{"compound": "RbPbI3", "space_group": "Cmcm, #63", "method": "ML-r²SCAN and r²SCAN+rVV10", "ε(0)": 15.0}
{"compound": "non-crystalline Ga–Ge–Si–Te–Se (34 at.% Ga, 6 at.% Ge, 14 at.% Si, 38 at.% Te and 8 at.% Se)", "method": "ML-r²SCAN+D3", "remark": "a learned potential made the glass", "energy of formation per atom [eV/atom]": -0.23}
{"compound": "non-crystalline Al-P-Ta-O-N (cation ratio Al:P:Ta = 72:21:7, N/(N+O) = 0.32)", "method": "ML-r²SCAN+rVV10", "remark": "a learned potential made the glass", "elastic modulus [GPa]": 163}
{"compound": "R-3m RbLaO2(0001) on I41/a CaMoO4(101)", "method": "ML-r²SCAN+rVV10 with HSE06 band edges", "valence band offset ΔE_v (positive if lower in CaMoO4) [eV]": 2.73}
{"compound": "LiNi6AlO8", "space_group": "P4/mmm", "method": "ML-r2SCAN", "high-frequency dielectric constant ε_∞ (r2SCAN)": 5.10}
{"compound": "BaZnGe", "space_group": "Pnma, #62", "method": "ML-HSE06", "predicted band gap [eV]": 0.00}
{"compound": "non-crystalline silicon boron aluminum oxide (B/(Si+B+Al) = 0.17, Al/(Si+B+Al) = 0.05)", "method": "ML-r²SCAN+rVV10", "remark": "a learned potential made the glass", "density (d) [g/cm^3]": 2.16}
{"compound": "PdZn/H-terminated diamond(100)", "method": "ML-r2SCAN", "interfacial energy per unit area (γ_int) [J m-2]": 1.48}
{"compound": "Dy(LuN3)3·2H2O", "space_group": "P-1, #2", "method": "ML-r²SCAN+rVV10", "modulus of elasticity in shear [GPa]": 34.4}
{"compound": "amorphous H39N24B28Si9 at 1.727 g/cm³", "method": "ML-r2SCAN", "remark": "a learned potential made the glass", "static dielectric constant": 5.11}
{"compound": "a-Si0.8Ca0.2O1.8/GaN insulator-semiconductor interface", "method": "ML-r²SCAN with hybrid band edges", "remark": "a learned potential made the glass; this method failed a lab check", "conduction band offset (CBO, Si0.8Ca0.2O1.8 minus GaN) [eV]": 3.57}
{"compound": "LaAl3C3", "space_group": "P6_3/mmc, #194", "system": "Al_C", "method": "ML-r²SCAN with HSE06 band edges", "remark": "further charges may be stable", "(+1/0) donor level above the valence band [eV]": 0.41}
{"compound": "non-crystalline hafnium tellurium oxide (Hf0.59Te0.41O2)", "method": "ML-r²SCAN+rVV10", "remark": "a learned potential made the glass", "elastic modulus [GPa]": 84}
{"compound": "Ir(001) bonded to InTaO4(−111)", "method": "ML-r²SCAN+rVV10 with HSE06 band edges", "n-type barrier height [eV]": 2.36}
{"compound": "Mg2Si2As3P", "space_group": "C2", "system": "Al on Mg's site, in the growth that favours it most", "method": "ML-r²SCAN with HSE06 band edges", "remark": "further charges may be stable", "defect formation energy with E_F halfway between the VBM and CBM [eV]": 0.42}
{"compound": "VCuCo2", "space_group": "P4/mmm", "method": "ML-r2SCAN", "formation energy [eV/atom]": 0.03}
{"compound": "Si9O4N6", "space_group": "Cm, #8", "method": "ML-r²SCAN, with HSE06's ε∞", "ε(0)": 7.2}
{"compound": "HgMgTeS", "space_group": "R3m, #160", "method": "ML-r²SCAN+rVV10", "electron effective mass m* [m_e]": 0.115}
{"compound": "La5Zn2Zr", "space_group": "I4/mcm, #140", "method": "ML-r2SCAN", "predicted band gap [eV]": 0.00}
{"compound": "rhombohedral Bi4Se3(0001) on a tetragonal AgGaSe2(101) substrate", "method": "ML-r²SCAN+rVV10 with HSE06 band edges", "remark": "this method failed a lab check", "n-type barrier height [eV]": 0.45}
{"compound": "TlHf4Se5(10-10)", "space_group": "P-6m2, #187", "method": "ML-r²SCAN+rVV10", "electron work function [eV]": 4.00}
{"compound": "amorphous Dy0.8Hf0.2O1.6 on Ga2AsP", "method": "ML-r²SCAN with hybrid band edges", "remark": "a learned potential made the glass; this method failed a lab check; 4f levels left out", "conduction band offset (CBO, Dy0.8Hf0.2O1.6 minus Ga2AsP) [eV]": 1.44}
{"compound": "non-crystalline Ge–Si–Sb–Se (26 at.% Ge, 12 at.% Si, 23 at.% Sb and 39 at.% Se)", "method": "ML-r²SCAN+D3", "remark": "a learned potential made the glass", "predicted electronic band gap ignoring tail states [eV]": 1.28}
{"compound": "non-crystalline silicon titanium oxide (Si0.76Ti0.24O2)", "method": "ML-r2SCAN", "remark": "a learned potential made the glass", "predicted E_g including tail states [eV]": 3.68}
{"compound": "In3GaTe4", "space_group": "P63/mmc", "system": "(10-10) surface", "method": "ML-r²SCAN+rVV10", "ionization potential [eV]": 4.97}
{"compound": "Na3SbO3", "space_group": "I-43m, #217", "system": "Sn_Sb, in the growth that favours it most", "method": "ML-r²SCAN with HSE06 band edges", "remark": "further charges may be stable", "defect formation energy with E_F halfway between the VBM and CBM [eV]": 0.93}
{"compound": "non-crystalline Ge–Si–As–Te (9 at.% Ge, 5 at.% Si, 28 at.% As and 58 at.% Te)", "method": "ML-HSE06", "remark": "a learned potential made the glass", "predicted electronic band gap ignoring tail states [eV]": 1.41}
{"compound": "Y3Sc3IrSi2", "space_group": "P-62m, #189", "method": "ML-r2SCAN", "plasma frequency [eV]": 1.89}
{"compound": "amorphous La68Ga32 oxide", "method": "ML-r2SCAN", "remark": "a learned potential made the glass", "static dielectric constant": 21.5}
{"compound": "Ca3Hf2O7", "space_group": "Cmcm", "system": "(010) surface", "method": "ML-r²SCAN+rVV10", "surface energy σ [J m-2]": 1.27}
{"compound": "LiHgSI", "space_group": "Pmma", "method": "ML-r²SCAN and r²SCAN+rVV10", "high-frequency dielectric constant": 4.60}
{"compound": "Na2GeWO6", "space_group": "P-31c, #163", "system": "neutral V_O, O-rich", "method": "ML-r2SCAN", "formation energy E_f [eV]": 4.40}